The following values are all machine-learning estimates of the named functional's results, rather than calculations or measurements. Some random noise has been added.

The value we adopt for the estimated DFT-HSE06 interstitial-to-cluster binding energy of diamond-cubic Ge (Fd-3m) containing the Na interstitial attached to the MgV cluster (remark: all defects neutral) is about 2.1 eV.
We report the estimated DFT-r2SCAN segregation energy (negative when the best interface site is more stable than a site inside the semiconductor) for S occupying one Si site at the Si(001) face beneath a layer of Ta2C (relaxed from COD 8101059) (remark: an idealized interface) as -3.15 eV.
What does estimated DFT-HSE06 give for the binding energy (positive if they attract) (between neutral defects) of Be on Zr's site next to interstitial Pt in monoclinic ZrO2 (P21/c)? 5.9 eV.
The predicted pair binding energy for the H adatom as a nearest neighbour of P substituting for Mo in monolayer MoSe2 (remark: all defects neutral), using estimated DFT-HSE06, is 1.8 eV.
Estimated DFT-r2SCAN puts the impurity-modified work of separation for the Cu(111)/Ga2O3(100) (β-gallia type) junction incorporating 7.6 atoms of O per square nanometre (remark: not checked against measurements) at 0.8 J/m2.
